A fitted model's guesses (not simulated directly):

[ML-HSE06] Sb3PTe3 (P6_3/m): estimated band-gap energy = 0.15 eV
[an ML model of the study of adsorption in HSE06 (starting from r2SCAN's structures)] LaNiHg (Cmcm), (130) facet: O adsorption energy (HSE06) = -1.50 eV
[ML-r2SCAN+rVV10] SrZn2As2 (Fddd): hole effective mass m_h* = 0.39 m0
[ML-r2SCAN+rVV10] LaScPb4O7 (P-1), (001) facet: E_vac − E_VBM = 4.84 eV
[ML-HSE06] In27AsP26 (F-43m), N on the P site (remark: further charges may be stable): (+1/0) donor level above the valence band = 0.01 eV
[ML-r2SCAN+rVV10] non-crystalline hafnium silicon zirconium zinc oxynitride (Si/(Hf+Si+Zr+Zn) = 0.3, Zr/(Hf+Si+Zr+Zn) = 0.14, Zn/(Hf+Si+Zr+Zn) = 0.1, N/(N+O) = 0.5) (remark: a learned potential made the glass): Young's modulus E = 149 GPa
[ML-r2SCAN+rVV10 with HSE06 band edges] TiP2S6(100) (Fdd2) on a Sc4C3(110) (I-43d) substrate: VBM of TiP2S6 relative to Sc4C3 = -1.75 eV
[ML-r2SCAN] aluminum containing dissolved scandium at 750 kelvin: free energy of grain boundary segregation = -0.36 eV